{"compound": "Ta5V4Fe2Ni3", "space_group": "No. 123", "method": "ML-r²SCAN", "absorption of a small sphere in water (700 to 1350 nm) [μm²/μm³]": 3.88}